# Approximate values from a learned model for known or invented materials

- film of Ti2AlC on c-BN(001): ML-r2SCAN with HSE06 band edges (remark: this method failed a lab check) p-type Schottky barrier height 2.94 eV
- film of PtZn on Si(110), with segregated As: ML-r2SCAN with HSE06 band edges (remark: this method failed a lab check) p-type Schottky barrier height 0.68 eV